Approximate values from a learned model:

We ran ML-HSE on MnBr$_{4}$ (manganese bromide) [#88] and found that its electronic part of the relative permittivity (ε$_{el}$) is 7.05.
When a film of Cd(0001) on BN(110) (zinc blende type) is calculated with ML-r²SCAN+rVV10 with HSE06 band edges, the n-type Schottky barrier is 1.84 eV.
We ran ML-HSE on Cs$_{2}$KNaTiS$_{2}$O$_{10}$ [#2] and found that its electronic part of the relative permittivity (ε$_{el}$) is 2.49.
When Be4O3(SeO4) [P1] is calculated with ML-r²SCAN, the ΔH$_{f}$ is -2.20 eV/atom.
When a lanthanum-on-yttrium substitution (LaY) in Y$_{2}$Mo$_{3}$O$_{12}$ (yttrium molybdenum oxide) [#32] (in the growth that favours it most) is calculated with ML-r²SCAN with HSE06 band edges (remark: further charges may be stable), the defect formation energy at mid-gap is 0.27 eV.
When amorphous Si–Nb–Zr–Ti–O (16.1 at.% Si, 10.4 at.% Nb, 2.8 at.% Zr, 2.2 at.% Ti and 68.4 at.% O) is calculated with ML-r²SCAN+rVV10 (remark: a learned potential made the glass), the energy of formation ΔE$_{f}$ is -2.98 eV/atom.
When a phosphorus-on-oxygen substitution (PO) in ZrO$_{2}$ (zirconium oxide) [#29] is calculated with an ML model of the study of a defect (r²SCAN, against HSE06's band edges) (remark: further charges may be stable), the defect formation energy at mid-gap under the most favorable growth conditions is 3.79 eV.
We ran ML-r²SCAN+rVV10 on Rb2Ag2SiS4 [C2/c] and found that its estimated E$_{g}$ is 2.55 eV.
When monoclinic Y$_{2}$MoO$_{6}$(010) with a rhombohedral NiTiO$_{3}$(0001) overlayer is calculated with ML-r²SCAN+rVV10 with HSE06 band edges, the barrier height for holes going from the film to the substrate is 0.58 eV.
We ran ML-r²SCAN and r²SCAN+rVV10 on spinel Dy$_{2}$MgSe$_{4}$ and found that its static ε$_{r}$ is 12.5.
We ran ML-r²SCAN on Hf$_{5}$ScTi$_{2}$CuN$_{10}$ [#65] and found that its shear modulus G is 144 GPa.
When the a-SiO$_{2}$/a-HfO$_{2}$ interface with GaO_x interlayer (Ga dose 3.6×10¹⁴ cm⁻²) is calculated with ML-r²SCAN (remark: a learned potential made the glass; this method failed a lab check; the HfO2 is largely crystalline), the threshold voltage shift ΔV$_{th}$ is 0.134 V.
We ran ML-r²SCAN on melt-quenched amorphous B$_{0.36}$In$_{0.29}$Sn$_{0.2}$Ga$_{0.15}$O$_{1.6}$ (remark: a learned potential made the glass) and found that its static dielectric constant ε$_{0}$ is 11.0.
We ran ML-r²SCAN+rVV10 on Pbam Bi2Al4O9(010) on P63/mmc Hf(10-11), fit 2 (remark: this method failed a lab check) and found that its ideal work of separation (W$_{sep}$) is 4.01 J m-2.
When hexagonal Cr$_{2}$AlC(0001) on a monoclinic HfO$_{2}$(11$\bar{1}$) substrate, coincidence cell 2 is calculated with ML-r²SCAN+rVV10 with HSE06 band edges (remark: this method failed a lab check), the n-type Schottky barrier is 1.62 eV.
When K$_{2}$HfAl$_{12}$Ag$_{2}$Se$_{13}$ [#46] is calculated with ML-r²SCAN+rVV10, the average electron effective mass is 0.67 m₀.